| Crystal | Space group | Case | Functional | Remark | Result |
|---|---|---|---|---|---|
| largely disordered Tc3Zr on amorphous ZrO2 | - | - | ML-r²SCAN | a learned potential made the glass | unrelaxed work of adhesion 3.77 J/m² |
| cobalt aluminum boride (Co2AlB2) | I4_1/amd | - | ML-r²SCAN | - | modulus of rigidity (G) 115 GPa |
| intermetallic Y4Mg3Ir | P4/mmm | neutral Ir monovacancy (VIr), Ir-rich limit | ML-r²SCAN | - | defect formation enthalpy ΔH_f 2.26 eV |
| GaN(000-1) covered by ZrN | - | - | ML-r²SCAN with HSE06 band edges | this method failed a lab check | Φ_Bn 0.43 eV |
| amorphous Al64Hf21Nb15 oxide | - | - | ML-r²SCAN+rVV10 | a learned potential made the glass | volumetric mass density 5.11 g/cm^3 |
| Ba4Y2AsPd3Au | C2/c | - | ML-r²SCAN | - | ρ(300 K) 105 μΩ cm |
| germanium(IV) oxide | C2/c | (101) facet | ML-r²SCAN | - | VBM depth below vacuum 8.30 eV |
| V(110) on top of TiO2-terminated SrTiO3(001) | - | - | ML-r²SCAN+rVV10 with HSE06 band edges | - | Φ_Bn -0.01 eV |
| Ta3N5(001) with a Cu3TaS4(110) overlayer | - | - | ML-r²SCAN+rVV10 with HSE06 band edges | - | valence-band edge of Cu3TaS4 above that of Ta3N5 0.11 eV |
| c-BN(110) covered by MoIr | - | - | ML-r²SCAN with HSE06 band edges | this method failed a lab check | Φ_Bn 3.16 eV |
| B in the Ta matrix (T = 900 K) | - | - | ML-r²SCAN | - | segregation free energy at grain boundaries (ΔF_seg) -2.53 eV |
| amorphous Ta18.4Bi12.6Zr1.3O67.6 | - | - | ML-r²SCAN | a learned potential made the glass | static dielectric constant 24.2 |
| 3C-SiC(001) covered by BaSi6 | - | - | ML-r²SCAN | - | specific interface energy γ_i 1.16 J/m² |
| Ca2LaPaS6 | R3 | - | ML-HSE06 | - | estimated energy band gap 3.39 eV |
| As2S2Se | C2/m | - | ML-HSE06 | - | estimated energy band gap 1.32 eV |
| C10H10Br2O2 | Cc | - | ML-r²SCAN+rVV10 | without LO-TO splitting | top zone-centre optical mode 3181 cm-1 |